Estimated by a model fitted to DFT

When Mo3Te4(10-11) grown on Pt(111) is calculated with ML-r²SCAN+rVV10, the separation work is 1.82 J m-2.

When Nb3Te(100) grown on LaZn5(10-10) is calculated with ML-r²SCAN+rVV10, the separation work is 2.93 J m-2.

We ran ML-r²SCAN+rVV10 on GeSb2Te4(0001) grown on Ba3P2O8(0001) and found that its separation work is 0.25 J m-2.

We ran ML-r²SCAN+rVV10 on NbSb2(20-1) grown on YGe3(010) and found that its separation work is 2.01 J m-2.

When Bi2Sn2O7(110) grown on Sr2GeSe4(010) is calculated with ML-r²SCAN+rVV10, the separation work is 0.86 J m-2.

When Cmcm NaAlF4(010) on I-4 Cu2ZnSnS4(100) is calculated with ML-r²SCAN+rVV10, the separation work is 0.18 J m-2.

When ZnGa2O4(100) grown on KDyS2(10-14) is calculated with ML-r²SCAN+rVV10, the separation work is 1.23 J m-2.

When Pnnm CrB4(101) on C2/c NdB3O6(10-1) is calculated with ML-r²SCAN+rVV10 (remark: this method failed a lab check: work of separation), the separation work is 0.91 J m-2.

We ran ML-r²SCAN+rVV10 on HfMo2(111) grown on Si(110) (remark: this method failed a lab check: work of separation) and found that its separation work is 4.32 J m-2.

When Pm-3m TmMg(110) on Cmcm CrB(010) is calculated with ML-r²SCAN+rVV10, the separation work is 3.77 J m-2.

When HfB2(10-11) grown on NaI(100) is calculated with ML-r²SCAN+rVV10 (remark: this method failed a lab check: work of separation), the separation work is 0.81 J m-2.

We ran ML-r²SCAN+rVV10 on CrB(021) grown on BaNbO3(111) and found that its separation work is 4.16 J m-2.

When Ru(0001) grown on Sr(10-11) is calculated with ML-r²SCAN+rVV10, the separation work is 2.34 J m-2.

When AlP(110) grown on tetragonal BaTiO3(100) is calculated with ML-r²SCAN+rVV10, the separation work is 1.18 J m-2.

When the Pt(111)/scheelite-structured HfGeO4(001) interface is calculated with ML-r²SCAN+rVV10 (remark: this method failed a lab check: a work of adhesion's change between two substrates), the ideal work of separation (W_sep) is 1.06 J m-2.

When LaCu2(0001) grown on Tm(10-11) is calculated with ML-r²SCAN+rVV10, the separation work is 2.97 J m-2.